# Estimates from a network trained on simulations for possibly hypothetical materials

[ML-r2SCAN+U] CeCoV2O8 [C2]: formation energy per atom = -2.53 eV atom⁻¹
[ML-r2SCAN, from the Fermi surface] Mg4AuIn3 [P4/mmm]: mean free-carrier plasma frequency ωpl = 8.44 eV
[ML-r2SCAN+rVV10 with HSE06 band edges] KInTe2 (100) covered by LaGe2 (010) (Cmcm) (remark: this method failed a lab check): n-type barrier height = 0.05 eV
[ML-HSE06 hybrid DFT] ScBi3O6 [P63/mmc]: static dielectric constant ε0 = 41.2
[ML-r2SCAN meta-GGA] amorphous SiO2/HfO2 interface with 3.6×10¹⁴ cations per cm² (50% In, 50% Sn) added as an oxide layer (remark: a learned potential made the glass; this method failed a lab check; the HfO2 is largely crystalline): Vth shift = -0.083 V
[ML-HSE06 + spin-orbit coupling] junction between AlSb and CdxMg1−xSe (x = 0.9375) on a (001) GaSb substrate (remark: this method failed a lab check): conduction band offset ΔEc (positive if lower in AlSb) = -1.22 eV
[ML-r2SCAN with HSE06 band edges] ScNi2Ga/SiGe (110) contact (remark: this method failed a lab check): n-type barrier height = 0.50 eV
[ML-r2SCAN+rVV10] P21/c LaVO4(011) on R-3m Ba3Nb2O8(01-12), fit 3 (remark: this method failed a lab check): W_sep = 1.15 J m-2
[ML-r2SCAN with HSE06 band edges] ScGa2 on CdZnTe2(001) (remark: this method failed a lab check): n-type barrier height = 0.58 eV
[ML-r2SCAN with HSE06 band edges] GaLi3As2 [Ibam], carbon incorporated on the arsenic sublattice (remark: further charges may be stable): (0/-1) thermodynamic transition level above the valence band edge = 0.08 eV
[ML-HSE06 hybrid DFT] RhRuAlLi [F-43m]: predicted bandgap energy = 0.00 eV
[ML-HSE06 hybrid DFT] SrBrF [P4/nmm]: optical permittivity ε_opt = 2.97
[ML-r2SCAN meta-GGA] InBaSi(010) surface [Imma]: workfunction = 3.01 eV
[ML-RPBE] GdBe2 [P6/mmm], (10-11) surface: DFT-RPBE adsorption energy E_ads of H = -0.77 eV
[ML-HSE06 hybrid DFT] Pd2La2O5 [P42/m], calcium incorporated on the lanthanum sublattice (remark: further charges may be stable): (0/-1) thermodynamic transition level above the valence band edge = 0.35 eV
[ML-r2SCAN meta-GGA] Al3Au4ScLa2 [P-4m2]: free-carrier plasma frequency = 3.47 eV
[ML-r2SCAN+rVV10] amorphous 49HfO2·40TiO2·11ZrO2 (remark: a learned potential made the glass): mass per unit volume = 6.95 g/cm³
[ML-r2SCAN+rVV10] Ag (100) contact to 1L WSSe (S side down): unrelaxed work of separation W_sep = 0.70 J m-2
[ML-r2SCAN+rVV10] Pd (111) contact to 1L TiS3: unrelaxed work of separation W_sep = 1.71 J m-2
[ML-r2SCAN with HSE06 band edges] FeGa2S5 [P2/c], S on Fe's site, in the growth that favours it most (remark: further charges may be stable): defect formation energy E^f for a mid-gap Fermi level = 1.24 eV
[ML-r2SCAN meta-GGA] Mo2NbSc [Fm-3m]: predicted bandgap energy = 0.00 eV
[ML-r2SCAN meta-GGA] ZnSeF6 [P-1]: effective mass of electrons = 1.26 m0
[ML-r2SCAN+rVV10 with HSE06 band edges] Cmme Pb2OClF(010) on Fm-3m SrS(100): valence band offset ΔEv (positive if lower in SrS) = -1.43 eV
[ML-HSE06 + spin-orbit coupling] junction between Al0.4375Ga0.5625As0.75P0.25 and AlAs1−xPx (x = 0.9375) on a (001) In0.205Ga0.795As substrate (remark: this method failed a lab check): valence band offset ΔEv (positive if lower in AlAs0.0625P0.9375) = 0.52 eV
[ML-r2SCAN+D3] amorphous Sc6Ge24S70 (remark: a learned potential made the glass): per-atom formation energy = -0.34 eV atom⁻¹
[ML-r2SCAN+rVV10] PbSr4Cl10 [I4/m]: effective mass of electrons = 1.62 m0
[ML-r2SCAN meta-GGA] Ir2TiTe6(001) surface [C2/m]: workfunction = 4.99 eV
[ML-HSE06 + spin-orbit coupling] junction between GaSb and AlAs1−xSbx (x = 0.8125) on a (110) Ge substrate (remark: this method failed a lab check): valence band offset ΔEv (positive if lower in AlAs0.1875Sb0.8125) = 0.63 eV
[ML-r2SCAN+rVV10] amorphous 24.3Ga2O3·45.9ZnO·10.8In2O3·18.9SiO2 (remark: a learned potential made the glass): E = 96 GPa
[ML-r2SCAN+rVV10] Sr4Ca3O7(011) surface [Immm]: surface energy = 1.04 J m-2
[ML-r2SCAN+rVV10] amorphous Si19Te56Se25 (remark: a learned potential made the glass): E = 15.3 GPa
[ML-r2SCAN meta-GGA] amorphous Al46Y39Ta9As6 oxide (remark: a learned potential made the glass): per-atom formation energy = -3.31 eV atom⁻¹